Estimated by a model fitted to DFT

Compound  Functional  Remark  Work of separation W_sep [J/m²]
P4/mmm TaRu(111) on Pm-3m NiAl(110)  estimated r²SCAN+rVV10  -  4.2
Tl(0001) on BaO-ended BaTiO3(001) (cubic perovskite structure)  estimated r²SCAN+rVV10  this method failed a lab check: a work of adhesion's change between two substrates  0.4
R-3m B6O(0001) on R-3m KErTe2(0001)  estimated r²SCAN+rVV10  -  0.6
body-centered tetragonal Pa (101)/sulvanite-type Cu3TaTe4 (110)  estimated r²SCAN+rVV10  this method failed a lab check: work of separation  1.9